Estimates, from a fitted model

# ML-estimated bandgap [electron volts]; ML-estimated bulk modulus [GPa]; ML-estimated thermal conductivity κ [W/(m K)]; ML-estimated relative permittivity
Ag1 Al1 Ge3 Se8 2.16 32 0.62 10.5
Br3 Nd3 O6 W1 3.34 90 1.3 17.8
Sn1.4Pb1.6O4 2.63 100 3.2 42.0
Tb0.41Lu0.59VO4 [I4_1/amd] 3.59 140 6.8 10.8
I18 Li2 Te3 Tl4 1.59 14 0.37 12.5
Na1 Nb3 O12 Se2 [P-3m1] 3.53 59 1.6 30.9
Cs3V2SbS11 1.66 15 0.74 8.6
Gd1 K1 Se2 3.10 38 2.3 11.7
Ba2 Fe2 Li1 N3 [C2/c] 0.62 64 4.5 22.0
Cu2 Ge1 S4 Tl2 1.80 42 0.68 16.9
Cu0.47Ag0.03GePb1.75S4 1.56 39 0.60 32.9
CdSiN1.25S0.75 2.83 100 5.7 11.7
Cd0.87Be0.13Te 1.79 44 1.7 10.3
Cd1 Sb2 Te4 [R-3m] 0.44 36 0.71 118
Cu1.49Ni0.51GeS3 1.31 78 1.8 13.8
Tb3GaS6 2.76 76 1.6 13.5